ML-r²SCAN+rVV10 with HSE06 band edges predicts that Pca21 ZrO2(100) on R3c LiNbO3(11-20) has a valence band step from LiNbO₃ to ZrO₂ of 0.3 eV. ML-r²SCAN+rVV10 with HSE06 band edges predicts that Fm-3m LiBr(100) on P21/c TaON(11-1) has a valence band step from TaON to LiBr of -0.2 eV. ML-r²SCAN+rVV10 with HSE06 band edges gives I-42m Ag2ZnSnS4(103) on P-4m2 AlGaAs2(100) [zincblende (110)] a valence band step from AlGaAs₂ to Ag₂ZnSnS₄ of -0.4 eV. ML-r²SCAN+rVV10 with HSE06 band edges predicts that ScAlO₃(100) (Pnma)/NaHF₂(011̄2) (R3̄m) has a valence band step from NaHF₂ to ScAlO₃ of 3.4 eV. ML-r²SCAN+rVV10 with HSE06 band edges predicts that KO(110) (Cmce)/Y₂O₃(110) (Ia3̄) has a valence band step from Y₂O₃ to KO of 1.1 eV. ML-r²SCAN+rVV10 with HSE06 band edges gives BaSe(100) (Fm3̄m)/Ba₂TiSi₂O₈(100) (P4bm) a valence band step from Ba₂TiSi₂O₈ to BaSe of 3.0 eV. ML-r²SCAN+rVV10 with HSE06 band edges predicts that CuGaSe₂(110) (I4̄2d)/SnO₂(110) (P4₂/mnm), fit 2 has a valence band step from SnO₂ to CuGaSe₂ of 2.8 eV. ML-r²SCAN+rVV10 with HSE06 band edges gives LiCl(100) (Fm3̄m)/Si₃N₄(101̄0) (P31c) a valence band step from Si₃N₄ to LiCl of -1.5 eV. ML-r²SCAN+rVV10 with HSE06 band edges gives ZrO₂(001) (P4₂/nmc)/AlSb(110) (F4̄3m) a valence band step from AlSb to ZrO₂ of -4.3 eV. ML-r²SCAN+rVV10 with HSE06 band edges gives P63/mmc BN(0001) on Cmcm InI(010) a valence band step from InI to BN of -2.2 eV. ML-r²SCAN+rVV10 with HSE06 band edges gives Pnma GdGaO3(110) on Cmcm Gd3NbO7(111) (remark: 4f levels left out) a valence band step from Gd₃NbO₇ to GdGaO₃ of -0.7 eV. ML-r²SCAN+rVV10 with HSE06 band edges gives Li₂S(110) (Fm3̄m)/BeS(100) (F4̄3m), fit 2 a valence band step from BeS to Li₂S of -0.4 eV. ML-r²SCAN+rVV10 with HSE06 band edges gives InAs(111)A (F4̄3m)/MgGeO₃(110) (C2/c) a valence band step from MgGeO₃ to InAs of 3.8 eV. ML-r²SCAN+rVV10 with HSE06 band edges predicts that KCuO₂(010) (Cmcm)/InGaO₃(0001) (P6₃/mmc) has a valence band step from InGaO₃ to KCuO₂ of 2.6 eV. ML-r²SCAN+rVV10 with HSE06 band edges gives CaTe(100) (Fm3̄m)/Ga₂O₃(100) (C2/m) a valence band step from Ga₂O₃ to CaTe of 3.4 eV. ML-r²SCAN+rVV10 with HSE06 band edges predicts that CuSbS₂(001) (Pnma)/AgAlTe₂(110) (I4̄2d) has a valence band step from AgAlTe₂ to CuSbS₂ of -0.3 eV. ML-r²SCAN+rVV10 with HSE06 band edges predicts that BaCu₂Se₂(001) (Pnma)/Bi₂Se₃O₁₀(100) (C2/c) has a valence band step from Bi₂Se₃O₁₀ to BaCu₂Se₂ of 3.3 eV. ML-r²SCAN+rVV10 with HSE06 band edges gives I4mm BaSrTi2O6(110) [perovskite (100)] on Fd-3m C(100) a valence band step from C to BaSrTi₂O₆ of -1.9 eV. ML-r²SCAN+rVV10 with HSE06 band edges gives HgI₂(001) (P4₂/nmc)/GaN(110) (F4̄3m), fit 2 a valence band step from GaN to HgI₂ of -0.1 eV. ML-r²SCAN+rVV10 with HSE06 band edges predicts that CsCl(110) (Pm3̄m)/Al₄CO₄(110) (Cmc2₁) has a valence band step from Al₄CO₄ to CsCl of -1.0 eV. ML-r²SCAN+rVV10 with HSE06 band edges predicts that P4/nmm PbBrF(001) on R-3 NiTiO3(0001) has a valence band step from NiTiO₃ to PbBrF of -1.3 eV. ML-r²SCAN+rVV10 with HSE06 band edges gives SiC₂N₄(110) (Pn3̄m)/AlP(100) (F4̄3m), fit 2 a valence band step from AlP to SiC₂N₄ of -1.2 eV. ML-r²SCAN+rVV10 with HSE06 band edges predicts that BaTiO₃(112̄0) (R3m)/Ba₂CaWO₆(112) (I4/m) has a valence band step from Ba₂CaWO₆ to BaTiO₃ of 0.2 eV. ML-r²SCAN+rVV10 with HSE06 band edges gives Li₃P(101̄0) (P6₃/mmc)/BaO₂H₂(001) (P2₁/c), fit 2 a valence band step from BaO₂H₂ to Li₃P of 3.4 eV. ML-r²SCAN+rVV10 with HSE06 band edges predicts that Ama2 Sr2SnS4(010) on P-4m2 AlInP2(100) [zincblende (110)] has a valence band step from AlInP₂ to Sr₂SnS₄ of -1.2 eV. ML-r²SCAN+rVV10 with HSE06 band edges predicts that TiO₂(112) (I4₁/amd)/SiS₂(010) (Ibam) has a valence band step from SiS₂ to TiO₂ of -1.6 eV. ML-r²SCAN+rVV10 with HSE06 band edges predicts that InPO₄(011) (Cmcm)/BiVO₄(010) (Pbcn) has a valence band step from BiVO₄ to InPO₄ of -0.4 eV. ML-r²SCAN+rVV10 with HSE06 band edges predicts that AlF₃(011̄2) (R3̄c)/KLuS₂(0001) (R3̄m), fit 2 has a valence band step from KLuS₂ to AlF₃ of -7.2 eV. ML-r²SCAN+rVV10 with HSE06 band edges predicts that ZnIn₂Se₄(100) (I4̄)/NaBr(110) (Fm3̄m), fit 2 has a valence band step from NaBr to ZnIn₂Se₄ of 0.6 eV. ML-r²SCAN+rVV10 with HSE06 band edges predicts that ThO₂(111) (Fm3̄m)/GaAs(111)B (F4̄3m) has a valence band step from GaAs to ThO₂ of -2.9 eV. ML-r²SCAN+rVV10 with HSE06 band edges gives AlP(110) (F4̄3m)/Sr₂Nb₂O₇(010) (Cmc2₁) a valence band step from Sr₂Nb₂O₇ to AlP of 3.3 eV. ML-r²SCAN+rVV10 with HSE06 band edges gives BeTe(110) (F4̄3m)/CaGeN₂(100) (I4̄2d) a valence band step from CaGeN₂ to BeTe of 1.3 eV.